Estimates, from a fitted model

# ML-estimated room-temperature thermal conductivity [W/(cm K)]; ML-estimated bulk modulus B [gigapascals]; ML-estimated enthalpy of formation [eV/at.]; ML-estimated α_L [10⁻⁶/K]; ML-estimated Debye θ [K]
Na$_{2}$BeCl$_{2}$Br$_{2}$ = 0.0087 19 -1.82 35 200
Se$_{0.94}$Te$_{0.06}$ = 0.0098 16 0.02 30 150
Dy$_{3}$Mg$_{0.5}$Si$_{0.8}$Sn$_{0.2}$S$_{7}$ = 0.0098 73 -1.87 11 300
Ho$_{0.27}$Gd$_{0.73}$ = 0.069 38 -0.09 11 180
LaVSO = 0.0324 90 -2.45 13 310
Nb3Se4Cl = 0.0229 62 -1.09 13 230
Rh$_{0.8}$Ru$_{0.2}$S$_{1.97}$ = 0.056 140 -0.54 9 340
Pnma SrPbS3 = 0.0083 46 -1.10 17 230
Mg$_{2}$Sn$_{0.9}$Si$_{0.1}$ = 0.0424 43 -0.25 16 360
InYPt2 = 0.225 130 -0.92 12 220
Cu$_{1.96}$Zn$_{0.04}$Te = 0.0227 68 -0.15 15 210
Mg$_{3}$Si$_{2}$Te$_{6}$ = 0.0194 31 -0.66 14 190
CsMgBi = 0.0197 18 -0.57 24 160
YHS = 0.054 90 -1.73 12 450
EuIn$_{3}$B$_{4}$O$_{12}$ = 0.058 150 -2.57 6.2 480
Sc$_{2}$Se$_{2}$S$_{0.97}$O$_{0.03}$ = 0.0254 63 -2.00 12 320